A fitted model's guesses for real and hypothetical materials:

We ran ML-r2SCAN+rVV10 on CrAsS₃(310) (#8) and found that its surface energy is 0.51 J/m2.
When SrCoO₂(102) (#123) is calculated with ML-r²SCAN, the surface energy is 0.85 J/m2.